Estimates, from a fitted model

# ML-estimated band gap [eV]; ML-estimated thermal conductivity [W m⁻¹ K⁻¹]; ML-estimated Debye temperature [K]; ML-estimated highest zone-center phonon frequency [THz]
BiNiS7Tb3 is 1.3 0.94 266 11.4
Cu0.6Ag2.4Te4P is 0.67 0.486 153 9.75
Cs4Pd0.03Hg0.97Se4HO0.5 is 1.5 0.367 112 30.4
GaN0.97Sb0.03 (#186) is 2.5 47.9 607 21.2
Ag2HgS1.9Se0.1 is 1.4 0.255 141 9.86
Al4Se7Sn is 2.9 1.09 228 12.3
HN2Ta is 2.2 7.2 394 66.4
NaO2Pr is 4.6 3.08 390 13.4
Ho2Li2O10Ti3 is 3.6 1.95 535 24.8
Zn7P2H8O16 is 4.8 1.98 390 84.3
B4RuSi4 is 1.6 21.4 789 23.5
Te0.2S0.8Sb2 is 0.57 0.84 198 7.27
CdAgPO4 is 3.6 1.78 306 31.7
GeH2O3Si is 5.7 2.42 348 69.6
Bi2Br18Rb3Sm3 is 3.1 0.324 121 5.67
Ga0.68In0.32As0.59Sb0.41 is 0.58 4.74 268 7.61
AgSmGeSe4 is 1.7 0.63 199 8.08
BiKSSe is 1.1 0.81 210 6.67
FeCs0.9Rb0.1Se2 is 1.0 1.59 159 8.73
CuPTe3 (#12) is 0.75 1.49 151 10.9
CdMg2Sb2 is 0.47 1.57 213 6.53
B5NaO9Sr is 4.9 2.43 458 46.5
BiF3Se3Sr3 is 1.4 1.12 248 9.18
Ba2Cu2O2S2Zn is 2.6 1.58 294 14.5
chalcopyrite As2GeMg is 1.5 8.3 296 9.41
Sn0.9Ge0.1S2 (#164) is 2.2 3.01 228 11.1
Cs8EuFe4Lu2S14 is 1.3 1.07 178 12.1
AgBSe2 is 2.8 1.03 213 18.7
GaGe3SbSe6 is 1.6 1.05 199 8.93
CdGeNa2Se4 is 2.4 0.79 195 8.85
O5S2Si2Sm2 is 4.1 2.54 394 28.1
ErFe0.4Co0.6O3 is 1.5 3.08 448 20.2